Estimated by a model fitted to DFT

We ran estimated hybrid DFT (HSE06) on a complex of a substitutional zinc impurity and a substitutional indium impurity in diamond cubic Si (remark: shallow levels aren't counted) and found that its ε(0/+) − Ev is 0.01 eV.
We ran ML-estimated hybrid DFT (HSE06) on a complex of the oxygen self-interstitial and a nitrogen atom occupying an oxygen lattice site in low quartz (SiO2) (remark: shallow levels aren't counted) and found that its ε(3-/-) − Ev is 6.1 eV.